Predictions of a model fitted to DFT for known or invented materials

Within ML-r2SCANh, CrLiTe2 (P-3m1, no. 164) is found to have an optical permittivity ε_opt of 10. Cu4P2Sr (Pnma, no. 62) was studied in ML-r2SCAN, where its E_form equals -0.5 eV atom⁻¹. Within ML-r2SCAN+rVV10, F-43m ZnS(110) on Ia-3 In2O3(100) (remark: this method failed a lab check) is found to have a work of separation (WoS) of 1.2 J/m2. Cu7O12Ta (Im-3, no. 204) was studied in ML-PBEsol+U, on the structure from r2SCAN+U, where its optical permittivity ε_opt equals 28.